Surrogate-model predictions

estimated HSE06 predicts that a Ni_i interstitial beside Si substituting for Hf in HfO2 (space group Pca21) (remark: shallow levels aren't counted) has a 0/-2 level relative to the VBM of 4.97 eV.

ML-DFT-HSE06 predicts that Sr on Zr's site next to interstitial vanadium (V, which isn't a vacancy) in monoclinic ZrO2 (space group P21/c) (remark: shallow levels aren't counted) has a (0/1−) CTL above the VBM of 3.64 eV.

surrogate HSE06 gives the nearest-neighbour configuration of Cl at an interstitial site and Ba occupying one Si site in diamond cubic Si (remark: shallow levels aren't counted) a transition level above valence band (0/-1) of 0.86 eV.

estimated HSE06 predicts that substitutional copper on the tin sublattice paired with substitutional iron on the tin sublattice in rutile SnO2 has a binding energy (positive if they attract) (Cu_Sn(-3) + Fe_Sn(0) → Cu_Sn–Fe_Sn(-3)) of 0.24 eV.

ML-predicted HSE06 predicts that C on Zn's site next to interstitial H in B4 ZnO has a binding energy (positive if they attract) (C_Zn(+2) + H_i(+1) → C_Zn–H_i(+3)) of 0.22 eV.

ML-predicted r2SCAN predicts that Mn on interstitial sites in charge state +3 in In0.5Ga0.5As, with In and Ga in alternate (001) planes (the real alloy is mostly random) has a migration barrier of 0.84 eV.

surrogate r2SCAN predicts that copper migration by the vacancy mechanism in BeO (space group P63mc) (wurtzite, on Be's site, paired with a vacancy of Be, charge -1) has a long-range migration barrier of 1.9 eV.

estimated HSE06 predicts that a nearest-neighbor pair of Sr on the B site and P in place of one B atom in h-BN (space group P63/mmc) (remark: shallow levels aren't counted) has a thermodynamic charge transition level (+2/+1) from the valence band of 0.66 eV.

estimated HSE06 predicts that an extra Cu atom between lattice sites directly beside a single Li interstitial in α-quartz SiO2 has a neutral complex dissociation energy of 4.14 eV.

ML-r2SCAN gives Te_O–V_O pair carrying total charge +2 in rutile TiO2 a rate-limiting migration barrier of 2.17 eV.

ML-estimated HSE06 predicts that Co on C's site next to interstitial K in cubic diamond (C) has a binding energy (positive if they attract) (Co_C(-1) + K_i(+1) → Co_C–K_i(0)) of 2.05 eV.

ML-predicted r2SCAN gives substitutional F on the O sublattice diffusing with a O vacancy with charge +1 in Sc2O3 (bixbyite) a kinetic barrier to long-range diffusion of 2.67 eV.